Calculated results with some random noise added

{"formula": "α-Al2O3", "case": "Ga_Al-La_Al complex", "xc": "approximate HSE06", "Fermi-level-dependent binding energy at the valence band's top [eV]": -0.27}
{"formula": "cubic Y2O3", "sg": "Ia-3", "case": "substitutional Ca on the Y site and H at an interstitial site on neighbouring sites", "xc": "approximate HSE06", "binding energy (positive if they attract) (between neutral defects) [eV]": 5.22}
{"formula": "orthorhombic Si2N2O", "case": "nearest-neighbour pair of a single H interstitial and one N atom in place of a host O atom", "xc": "approximate HSE06", "binding energy (positive if they attract) (Fermi level at the conduction band's bottom) [eV]": -0.56}
{"formula": "C", "sg": "Fd-3m", "case": "S_C substitutional defect adjacent to interstitial H", "xc": "approximate HSE06", "binding energy for S_C(0) + H_i(-1) → S_C–H_i(-1) [eV]": 1.69}
{"formula": "zinc-blende InP", "sg": "F-43m", "case": "Be_In-Mg_In complex", "xc": "approximate HSE06", "fixed-charge binding energy for Be_In(-1) + Mg_In(-1) → Be_In–Mg_In(-2) [eV]": -0.48}
{"formula": "CuAu-I ordered InGaAs2", "sg": "P-4m2", "case": "H_i interstitial beside a Si_Ga substitution, an ordered alloy", "xc": "approximate HSE06", "remark": "Si_Ga–H_i(+2) can rearrange into a lower defect", "complex binding energy, Si_Ga(+1) + H_i(+1) → Si_Ga–H_i(+2) [eV]": -0.11}
{"formula": "tetragonal SrTiO3", "case": "nearest-neighbour configuration of the O vacancy and the La-on-Sr substitution", "xc": "approximate HSE06", "remark": "sensitive to the host's soft mode; the perfect host can distort, which the reference lacks", "energy lowering upon pairing, La_Sr(+1) + v_O(+2) → La_Sr–v_O(+3) [eV]": 0.21}
{"formula": "wurtzite GaN", "sg": "P63mc", "case": "Li on Ga's site next to Mg on Ga's site", "xc": "approximate HSE06", "remark": "the host may rearrange around Li_Ga–Mg_Ga(+1)", "binding energy (positive if they attract) (Li_Ga(+1) + Mg_Ga(0) → Li_Ga–Mg_Ga(+1)) [eV]": 0.91}